Compound & Space group & System & Method & Remark & Result \\
\hline
GeF$_3$(210) surface & Fm$\bar{3}$m & from the bulk band edges & ML-r2SCAN & - & ionization energy 8.30 eV \\
La$_3$Ni$_2$Pd$_2$Sb$_4$ & P$\bar{3}$m1 & - & ML-r2SCAN & - & G-modulus 35.1 GPa \\
Al$_2$(HPSe$_3$)$_3$ & P$\bar{3}$m1 & neutral vacancy on the Se sublattice, Se-rich & ML-r2SCAN+U & - & defect formation enthalpy ΔH$_f$ 0.87 eV \\
TiW$_2$Co & Fm$\bar{3}$m & - & ML-r2SCAN & - & predicted bandgap energy 0.00 eV \\
C$_2$H$_4$NaO$_6$P & P2/c & - & ML-HSE06 & - & predicted bandgap energy 7.01 eV \\
CoCl2·H2O & Pna21 & - & ML-r2SCAN+U & - & electron effective mass 28 m0 \\
CaLu$_2$O$_4$ & Cmcm & - & ML-r2SCAN & - & bulk modulus 142 GPa \\
B$_2$O$_3$–HfO$_2$–BaO glass (46 mol% B$_2$O$_3$, 38 mol% HfO$_2$, 16.1 mol% BaO) & - & - & ML-r2SCAN with HSE06's shift & a learned potential made the glass; this method failed a lab check & predicted Tauc band gap 6.33 eV \\
In$_{0.5625}$Ga$_{0.4375}$P/GaAs interface, pseudomorphic on InP(001) & - & - & ML-HSE06+SOC & this method failed a lab check & conduction band offset ΔE$_c$ (positive if lower in In$_{0.5625}$Ga$_{0.4375}$P) -0.24 eV \\
Ag2ZrTeO6 & P21/c & (11-2) surface & ML-r2SCAN & - & surface energy 1.13 J/m² \\
C2221 Y3TaO7(100) on F-43m YNiBi(110) & - & - & ML-r2SCAN+rVV10 with HSE06 band edges & - & valence band offset ΔE$_v$ (positive if lower in YNiBi) -4.27 eV \\
Rb$_3$Ba$_{10}$P$_9$ & P2$_1$2$_1$2$_1$ & - & ML-r2SCAN+rVV10 & - & hole eff. mass 2.29 m0 \\